# Machine-learning estimates for known or invented materials (not calculations)

Calculations on amorphous Al57W43 oxynitride with 33% N with ML-r²SCAN+rVV10 (remark: a learned potential made the glass) yield a Young's modulus of 124 GPa.
With ML-r²SCAN+rVV10, we obtain for melt-quenched amorphous Zr$_{18.8}$Al$_{11.2}$B$_{6.2}$O$_{63.8}$ (remark: a learned potential made the glass) a Young's modulus of 130 GPa.